# Learned estimates of DFT results for possibly hypothetical materials (not first-principles results)

## interface between molybdenum mononitride and indium phosphide (100)
ML-r2SCAN with HSE06 band edges results
remark: this method failed a lab check
n-type Schottky barrier: 0.30 eV

## tetragonal Pt3Cd2 in P4/m, Pt_Cd + Cd_Pt antisite pair, charge: 0
ML-r²SCAN results
formation energy of a pair of neighbouring anti-site defects: 0.72 eV

## interface between YZn and zinc selenide (110)
ML-r2SCAN with HSE06 band edges results
remark: this method failed a lab check
n-type Schottky barrier: 0.36 eV

## tetragonal Ba2Au2MgO2S2(105) in I4/mmm, from the bulk band edges
ML-r²SCAN results
ionization potential: 3.99 eV

## trigonal Be17W18MoP36(10-10) in P-3m1
ML-r²SCAN results
γ_surf: 1.80 J m⁻²

## trigonal Cs2CeBi2S6 in P-3m1
ML-r2SCAN+rVV10 results
effective hole mass: 1.35 m₀

## Ca4Sb2O (001) (I4/mmm)/copper (111) (Fm-3m), lattice match 2
ML-r2SCAN+rVV10 results
remark: this method failed a lab check
work of separation: 1.44 J m⁻²

## LaSc0.5In0.5O3/Ba0.5Pb0.5ZrO3 on SrHfO3(001)
an ML model of a dielectric-dependent hybrid+SOC results
remark: this method failed a lab check
CBM of Ba0.5Pb0.5ZrO3 relative to LaSc0.5In0.5O3: -1.66 eV

## VNi3 (112) (I4/mmm)/strontium sulfide (100) (Fm-3m) interface
ML-r2SCAN+rVV10 with HSE06 band edges results
remark: this method failed a lab check
n-type Schottky barrier: 0.54 eV

## orthorhombic Mg3TeS2 in Immm
ML-r²SCAN results
effective mass of electrons: 0.33 m₀

## NbIr3 (100) (Pm-3m)/lead metaantimonate (10-11) (P-31m)
ML-r2SCAN+rVV10 results
remark: this method failed a lab check
work of separation: 2.74 J m⁻²

## Al3Ga4Ge9Pt16 in P-42m, neutral Al vacancy, Al-rich
ML-r²SCAN results
formation enthalpy: 1.83 eV

## Li6CaMg3F14 in Pc, (001) surface
ML-r²SCAN results
γ_surf: 0.62 J m⁻²

## Ta5Ga2N3 in R-3m, (01-12) surface
ML-r²SCAN results
γ_surf: 1.74 J m⁻²

## trigonal Ba3MnPu2O9 in P-3m1
ML-r2SCAN+U results
remark: without LO-TO splitting
highest optical phonon frequency at Γ: 681 cm⁻¹

## tetragonal BaAu2O4 in I4_1/a
ML-HSE06 results
electronic dielectric constant: 5.30